F-43m CdSe(100) on Pnma SrCaGe(100) was studied in ML-r²SCAN+rVV10 (remark: this method failed a lab check), where its work of separation (WoS) equals 1.5 J m-2. Within ML-r²SCAN+rVV10, orthorhombic Nb2B3(010) on top of cubic CaF2(111) (remark: this method failed a lab check) is found to have a work of separation (WoS) of 0.9 J m-2. orthorhombic CoAsS(100) on top of orthorhombic YCrO3(100) was studied in ML-r²SCAN+rVV10 (remark: this method failed a lab check), where its work of separation (WoS) equals 1.5 J m-2. tetragonal In(101) on top of rhombohedral InSe(0001) was studied in ML-r²SCAN+rVV10 (remark: this method failed a lab check), where its work of separation (WoS) equals 0.3 J m-2.